Estimated by a model fitted to DFT

{"formula": "W(110) [Im-3m] on VTc(100) [Pm-3m]", "xc": "ML-estimated r2SCAN+rVV10", "interfacial work of separation [J/m2]": 5.66}
{"formula": "BaCl2(001) [Pnma] on GeSe(100) [Pnma]", "xc": "ML-estimated r2SCAN+rVV10", "interfacial work of separation [J/m2]": 0.33}
{"formula": "Rb2CaH4(001) [I4/mmm] on InSb(110) [F-43m]", "xc": "ML-estimated r2SCAN+rVV10", "interfacial work of separation [J/m2]": 0.2}
{"formula": "MoSi2(101) [I4/mmm] on BeO(11-20) [P63mc]", "xc": "ML-estimated r2SCAN+rVV10", "remark": "this method failed a lab check: work of separation", "interfacial work of separation [J/m2]": 0.53}
{"formula": "SrTl(100) [Pm-3m] on Au(111) [Fm-3m]", "xc": "ML-estimated r2SCAN+rVV10", "interfacial work of separation [J/m2]": 2.25}
{"formula": "PtAl(111) [P213] on Sr2NBr(0001) [R-3m]", "xc": "ML-estimated r2SCAN+rVV10", "remark": "this method failed a lab check: work of separation", "interfacial work of separation [J/m2]": 0.42}
{"formula": "HfGe2(010) [Cmcm] on SrNb2O6(010) [P21/c]", "xc": "ML-estimated r2SCAN+rVV10", "remark": "this method failed a lab check: work of separation", "interfacial work of separation [J/m2]": 1.61}
{"formula": "ZrB2(0001) [P6/mmm] on ZrSi2(021) [Cmcm]", "xc": "ML-estimated r2SCAN+rVV10", "interfacial work of separation [J/m2]": 3.92}